# Surrogate-model predictions (not calculations)

[ML-r2SCAN] Ir1 La4 Zn3 in Pm: permittivity at 633 nm (ε1) = -6.5
[ML-r2SCAN] Ir1 Pt2 Rh2 in Immm: permittivity at 633 nm (ε1) = -32.4
[ML-r2SCAN] Ta6V5Ni in Immm: permittivity at 633 nm (ε1) = -3.3
[ML-r2SCAN] BiSiO4 in Cmmm: permittivity at 633 nm (ε1) = 4.5
[ML-r2SCAN] Ca3 Co7 Rh2 in R-3m: permittivity at 633 nm (ε1) = -6.5
[ML-r2SCAN] B2 Ca3 Co2 Mg3 in I4/mmm: permittivity at 633 nm (ε1) = -5.5
[ML-r2SCAN] Mg4 P2 Sb1 in I-42d: permittivity at 633 nm (ε1) = 4.7
[ML-r2SCAN] Ca1 Ga3 Li1 in Immm: permittivity at 633 nm (ε1) = 5.9
[ML-r2SCAN] Au1 Hf6 Rh1 in Pm-3: permittivity at 633 nm (ε1) = -8.8
[ML-r2SCAN] Fe3 Ti2 in I4/mmm: permittivity at 633 nm (ε1) = 3.4
[ML-r2SCAN] B2 Ni1 Zr2 in C2/m: permittivity at 633 nm (ε1) = 0.8
[ML-r2SCAN] Ba1 Sb4 in Imma: permittivity at 633 nm (ε1) = -2.2
[ML-r2SCAN] Ga8IrPt2 in C2/m: permittivity at 633 nm (ε1) = -2.1
[ML-r2SCAN] Ag2 Mg1 Ta1 in Fm-3m: permittivity at 633 nm (ε1) = -4.2
[ML-r2SCAN] C2 W1 Y1 in Pnma: permittivity at 633 nm (ε1) = 5.2
[ML-r2SCAN] Au1 Fe1 Hf1 Y1 in Amm2: permittivity at 633 nm (ε1) = -1.9
[ML-r2SCAN] Sc2RuC2 in P4/mbm: permittivity at 633 nm (ε1) = 6.6
[ML-r2SCAN+U] Lu1 O3 Pb1 in R-3c: permittivity at 633 nm (ε1) = 4.5
[ML-r2SCAN] Tc2 Zn1 Zr3 in P4/mmm: permittivity at 633 nm (ε1) = 5.0
[ML-r2SCAN] Co5 In1 in Cmmm: permittivity at 633 nm (ε1) = -8.1
[ML-r2SCAN] Al1 Ir1 Ti2 in Cmcm: permittivity at 633 nm (ε1) = 1.6
[ML-r2SCAN] Mg4Ni2Zn in R-3m: permittivity at 633 nm (ε1) = -9.0
[ML-r2SCAN] C1 Sb1 Ti1 Zr1 in P-6m2: permittivity at 633 nm (ε1) = -3.1
[ML-r2SCAN] Cr8 Hf3 W1 in P3m1: permittivity at 633 nm (ε1) = 4.0
[ML-r2SCAN] Ag1 Mg1 Ti1 Zn1 in F-43m: permittivity at 633 nm (ε1) = -1.1
[ML-r2SCAN] Ge4 Ta5 Zr1 in C2/m: permittivity at 633 nm (ε1) = 4.1
[ML-r2SCAN] Ge4 Pd4 Sb5 in I4/m: permittivity at 633 nm (ε1) = -6.2
[ML-r2SCAN] La2 Sr1 in Imma: permittivity at 633 nm (ε1) = -10.4
[ML-r2SCAN] Al6 Sn5 Y3 in Immm: permittivity at 633 nm (ε1) = -13.2
[ML-r2SCAN] Dy1 Mo2 Si2 in I4/mmm: permittivity at 633 nm (ε1) = 7.5
[ML-r2SCAN] Mn3 Pd1 V1 in Cmcm: permittivity at 633 nm (ε1) = 3.2
[ML-r2SCAN] Au1 Fe2 V2 in P4/mbm: permittivity at 633 nm (ε1) = 3.1